Neural-network predictions for possibly hypothetical materials:

When Pd(100) deposited on NdZn(110), coincidence cell 3 is calculated with ML-r²SCAN+rVV10 (remark: this method failed a lab check), the work of separation is 4.10 J/m2.
When Zr2Si(101) deposited on NaHF2(11-20), coincidence cell 3 is calculated with ML-r²SCAN+rVV10 (remark: this method failed a lab check), the work of separation is 0.78 J/m2.
We ran ML-r²SCAN+rVV10 on Pnma SrTa2O6(001) on Ia-3 La2O3(110) (remark: this method failed a lab check) and found that its work of separation is 1.62 J/m2.
When Mg(0001) deposited on CeO2(110) is calculated with ML-r²SCAN+rVV10 (remark: this method failed a lab check), the work of separation is 1.83 J/m2.
We ran ML-r²SCAN+rVV10 on Pm-3m ErMg(100) on Pm-3m BaSnO3(100) (remark: this method failed a lab check) and found that its work of separation is 4.63 J/m2.
We ran ML-r²SCAN+rVV10 on Pm-3m HfRu(110) on F-43m InP(100), fit 4 (remark: this method failed a lab check) and found that its work of separation is 2.97 J/m2.
When FeAl6(100) deposited on Bi2SiO5(110) is calculated with ML-r²SCAN+rVV10 (remark: this method failed a lab check), the work of separation is 2.35 J/m2.
When hexagonal La(0001) deposited on Ag3AsSe3(11-20) is calculated with ML-r²SCAN+rVV10 (remark: this method failed a lab check), the work of separation is 2.72 J/m2.
When Fm-3m LaTe(100) on Fm-3m Li3Sb(111) is calculated with ML-r²SCAN+rVV10 (remark: this method failed a lab check), the work of separation is 0.71 J/m2.
When PtSe2(0001) deposited on SrSiO3(10-1) is calculated with ML-r²SCAN+rVV10 (remark: this method failed a lab check), the work of separation is 0.29 J/m2.
We ran ML-r²SCAN+rVV10 on SrIn2O4(100) deposited on LaCu2(0001) (remark: this method failed a lab check) and found that its work of separation is 3.00 J/m2.
When Fm-3m PtIn2(111) on Fd-3m Si(110), fit 2 is calculated with ML-r²SCAN+rVV10 (remark: this method failed a lab check), the work of separation is 1.85 J/m2.
We ran ML-r²SCAN+rVV10 on Rb2O(110) deposited on Ba4As2O(001) (remark: this method failed a lab check) and found that its work of separation is 0.71 J/m2.
We ran ML-r²SCAN+rVV10 on RbTmO2(0001) deposited on IrF3(01-12) (remark: this method failed a lab check) and found that its work of separation is 0.77 J/m2.
We ran ML-r²SCAN+rVV10 on Ti3SiC2(0001) deposited on YB6(111) (remark: this method failed a lab check) and found that its work of separation is 4.04 J/m2.
We ran ML-r²SCAN+rVV10 on Au(111) deposited on YVO4(100) (remark: this method failed a lab check) and found that its work of separation is 0.55 J/m2.
When Ge2Sb2Te5(0001) deposited on Pm(0001) is calculated with ML-r²SCAN+rVV10 (remark: this method failed a lab check), the work of separation is 1.97 J/m2.
We ran ML-r²SCAN+rVV10 on CuTe(001) deposited on Ca4As2O(101) (remark: this method failed a lab check) and found that its work of separation is 0.61 J/m2.
We ran ML-r²SCAN+rVV10 on ScRh3(100) deposited on SiO2(101) [P41212] (remark: this method failed a lab check) and found that its work of separation is 2.69 J/m2.
When NaCl(100) deposited on trigonal SiO2(10-11), coincidence cell 2 is calculated with ML-r²SCAN+rVV10 (remark: this method failed a lab check), the work of separation is 1.08 J/m2.
When P63/mmc Ti(10-10) on R-3m Sr2NI(0001) is calculated with ML-r²SCAN+rVV10 (remark: this method failed a lab check), the work of separation is 0.89 J/m2.
We ran ML-r²SCAN+rVV10 on hexagonal C(0001) deposited on AgSbF6(100) (remark: this method failed a lab check) and found that its work of separation is 0.29 J/m2.
When PtGe2(101) deposited on ScAlO3(001) is calculated with ML-r²SCAN+rVV10 (remark: this method failed a lab check), the work of separation is 1.08 J/m2.
We ran ML-r²SCAN+rVV10 on Ti2N(110) deposited on Mg3Sb2(0001) (remark: this method failed a lab check) and found that its work of separation is 2.58 J/m2.
When PdTe2(0001) deposited on Co2Si(101) is calculated with ML-r²SCAN+rVV10 (remark: this method failed a lab check), the work of separation is 2.29 J/m2.
We ran ML-r²SCAN+rVV10 on Ag2GeO3(010) deposited on ZnWO4(110) (remark: this method failed a lab check) and found that its work of separation is 1.23 J/m2.
We ran ML-r²SCAN+rVV10 on Pna21 ZnGeN2(100) on R-3c Zr3O(0001) (remark: this method failed a lab check) and found that its work of separation is 4.20 J/m2.
We ran ML-r²SCAN+rVV10 on Ru(0001) deposited on ThO2(111) (remark: this method failed a lab check) and found that its work of separation is 1.32 J/m2.
We ran ML-r²SCAN+rVV10 on SrTiO3(110) deposited on ScF3(100) (remark: this method failed a lab check) and found that its work of separation is 1.81 J/m2.
We ran ML-r²SCAN+rVV10 on NbSb2(001) deposited on Rb2Te(110), coincidence cell 3 (remark: this method failed a lab check) and found that its work of separation is 0.75 J/m2.
When Ba4Sb2O(001) deposited on Ir2P(111) is calculated with ML-r²SCAN+rVV10 (remark: this method failed a lab check), the work of separation is 1.61 J/m2.
We ran ML-r²SCAN+rVV10 on Cr(110) deposited on AlInP2(001) [zincblende (100)] (remark: this method failed a lab check) and found that its work of separation is 2.37 J/m2.